ML-r²SCAN predicts that the (20-1) surface of Th6Au3Ga [P21/m] has an electron work function of 3.43 eV. ML-r²SCAN gives MgSc5Pd2Au10 [Fm-3m, no. 225] a predicted VBM–CBM gap of 0.00 eV.